Surrogate-model predictions

{"formula": "NiAl(110) on V2C(110) (ζ-Fe2N structure)", "xc": "ML-r2SCAN+rVV10", "remark": "this method has passed no lab check, and failed one on pairs that react", "work of separation [J/m²]": 3.6}
{"formula": "tetragonal SrNb4O6(001)/bcc Cr(110) interface", "xc": "ML-r2SCAN+rVV10", "work of separation [J/m²]": 1.9}
{"formula": "Al3Sc(111) on Nb2C(0001) (anti-CdI2 structure)", "xc": "ML-r2SCAN+rVV10", "remark": "this method has passed no lab check, and failed one on pairs that react", "work of separation [J/m²]": 3.9}
{"formula": "hexagonal SrAgP(0001)/trigonal CaCd2P2(0001) interface", "xc": "ML-r2SCAN+rVV10", "work of separation [J/m²]": 1.3}
{"formula": "Fm-3m Ag(111) on P6222 TaGe2(0001)", "xc": "ML-r2SCAN+rVV10", "work of separation [J/m²]": 2.2}
{"formula": "Pnma Ir3Si4(100) on I-4 Zr3Te(100)", "xc": "ML-r2SCAN+rVV10", "work of separation [J/m²]": 3.5}
{"formula": "Cmcm ScGe2(010) on Fd-3m Ti2C(100)", "xc": "ML-r2SCAN+rVV10", "work of separation [J/m²]": 2.8}
{"formula": "hexagonal Ti(10-10)/tetragonal InGaSb2(001) [zincblende (100)] interface", "xc": "ML-r2SCAN+rVV10", "remark": "this method failed a lab check: work of separation", "work of separation [J/m²]": 3.3}